crystal  space group  system  method  remark  result
BeIrZn  Imma  neutral Be vacancy, Be-rich  ML-r2SCAN  -  ΔE_f 1.55 eV
orthorhombic BiNiTe  #29  -  ML-r2SCAN  -  shear modulus 41.1 GPa
Fe13Ga3  Pm-3m  (210) surface  ML-r2SCAN  -  surface energy 2.21 J m-2
film of AuCu3 on SiGe(001)  -  -  ML-r2SCAN  -  interface energy per unit area 0.77 J m-2
Zn3PtO5  P4/mbm  -  ML-r2SCAN  -  E_f -1.21 eV/atom
rhombohedral Co7Ir3Rh  #160  -  ML-r2SCAN  -  bulk modulus B 245 GPa
orthorhombic Zn5Ga3  #65  Zn vacancy diffusion, path: the easiest  ML-r2SCAN on a learned potential's paths  -  diffusion barrier 0.32 eV
monoclinic Ge4H7CuClO5  #14  -  ML-r2SCAN+rVV10  without LO-TO splitting  highest-frequency Γ mode without LO–TO splitting 3455 cm^-1
monoclinic Sc2ZrN3  #10  neutral N vacancy, N-rich  ML-r2SCAN  -  ΔE_f 4.28 eV
cubic RhPtZnIn  #216  interstitial In (In_i) diffusion, path: the easiest  ML-r2SCAN on a learned potential's paths  -  diffusion barrier 0.44 eV
Cu3Au(111)–molybdenum diboride (01−12) (rhombohedral molybdenum diboride structure) interface  -  -  ML-r2SCAN+rVV10  this method failed a lab check  work of separation 3.08 J m-2
CdFeInO4  Imma  (110) surface, from the bulk band edges  ML-r2SCAN+U  -  IP 5.56 eV
monoclinic Ca2LaSc3InBi2Se5  #10  -  ML-r2SCAN+rVV10  -  bulk modulus B 56 GPa
tetragonal CaTh2Ge3PdN3  #129  -  ML-r2SCAN  -  room-temperature resistivity 33.2 micro-ohm cm
hexagonal RbHf4N5  #186  -  ML-r2SCAN  -  room-temperature resistivity 37.5 micro-ohm cm
orthorhombic samarium sesquisulfide  #62  Tm atom occupying a Sm lattice site  ML-HSE06  further charges may be stable; 4f levels left out  donor level (+1/0) above E_v 0.01 eV
tungsten(100)/1L bismuth oxychloride junction  -  -  ML-r2SCAN+rVV10  -  work of adhesion W_adh for rigid separation 1.04 J m-2
Mn2PdAu3  Cmmm  Au migration by the vacancy mechanism, path: the easiest  ML-r2SCAN on a learned potential's paths  -  diffusion barrier 0.87 eV
hexagonal Sc2Si (10-10) surface  #189  -  ML-r2SCAN  -  WF 3.17 eV
tetragonal Pt8NiAg3  #123  -  ML-r2SCAN  -  plasma frequency 5.73 eV
orthorhombic cesium calcium tribromide (101) surface  #62  from the bulk band edges  ML-r2SCAN+rVV10  -  IP 6.95 eV
triclinic Ba6Mg3Zn3Sb4N4  #1  -  ML-r2SCAN+rVV10  -  effective mass of holes 0.47 mₑ
Si0.5Ge0.40625Sn0.09375/germanium heterojunction, coherently strained to (001)-oriented Si  -  -  ML-HSE06 + spin-orbit coupling  this method failed a lab check  conduction band lineup (Ge measured from Si0.5Ge0.40625Sn0.09375) 0.27 eV
Hg0.375Zn0.625S0.125Te0.875/Al0.4375Ga0.5625As0.3125P0.6875 on Hg0.5Cd0.5S(001)  -  -  ML-HSE06 + spin-orbit coupling  this method failed a lab check  conduction band lineup (Al0.4375Ga0.5625As0.3125P0.6875 measured from Hg0.375Zn0.625S0.125Te0.875) 0.09 eV
CdGa2SeS3  P1  -  ML-r2SCAN  -  effective mass of holes 1.02 mₑ
tetragonal Lu2MoO5  #87  -  ML-r2SCAN  -  estimated bandgap energy 0.35 eV
monoclinic SrMn2PtTe6  #12  -  ML-HSE06  -  estimated bandgap energy 0.00 eV
Bi in W at 500 K  -  -  ML-r2SCAN  -  grain boundary segregation free energy -2.33 eV
monoclinic NaGaSi2O6 (100) surface  #15  -  ML-r2SCAN  -  surface energy 1.13 J m-2
tetragonal V3B2(100) deposited on cubic nickel monoaluminide (110)  -  -  ML-r2SCAN+rVV10  this method failed a lab check  work of separation 3.98 J m-2
Zr12ZnAl3  P4/mmm  -  ML-r2SCAN  -  E_f -0.25 eV/atom
monoclinic KBi(NO3)Cl3  #14  -  ML-r2SCAN  without LO-TO splitting  highest-frequency Γ mode without LO–TO splitting 1560 cm^-1